{"formula": "BaMo4O16P2", "sg": "No. 121", "case": "K incorporated on the Ba sublattice", "xc": "ML-HSE06 hybrid DFT", "remark": "further charges may be stable", "acceptor ionization energy (-/0) [eV]": 1.06}
{"formula": "CdP4", "sg": "No. 14", "case": "Ca incorporated on the P sublattice", "xc": "ML-r2SCAN with HSE06 band edges", "remark": "further charges may be stable", "acceptor ionization energy (-/0) [eV]": 0.08}
{"formula": "InScS3", "sg": "No. 156", "case": "S antisite on the Sc site", "xc": "ML-DD-RSH-CAM", "remark": "further charges may be stable", "acceptor ionization energy (-/0) [eV]": 1.34}
{"formula": "Sr2MnAs2", "sg": "Cmc21", "case": "Ni on Sr's site", "xc": "ML-HSE06 hybrid DFT", "remark": "further charges may be stable", "acceptor ionization energy (-/0) [eV]": 0.70}
{"formula": "GeO2", "sg": "No. 154", "case": "Ni incorporated on the Ge sublattice", "xc": "ML-DD-RSH-CAM", "remark": "further charges may be stable", "acceptor ionization energy (-/0) [eV]": 3.55}
{"formula": "tetragonal ZrO2", "case": "Nb incorporated on the Zr sublattice", "xc": "ML-r2SCAN with HSE06 band edges", "remark": "further charges may be stable", "acceptor ionization energy (-/0) [eV]": 4.46}
{"formula": "VMgBiO5", "sg": "No. 14", "case": "Mn incorporated on the O sublattice", "xc": "ML-r2SCAN with HSE06 band edges", "remark": "further charges may be stable", "acceptor ionization energy (-/0) [eV]": 3.51}
{"formula": "CaCN2", "sg": "No. 166", "case": "La incorporated on the Ca sublattice", "xc": "ML-HSE06 hybrid DFT", "remark": "further charges may be stable", "acceptor ionization energy (-/0) [eV]": 4.29}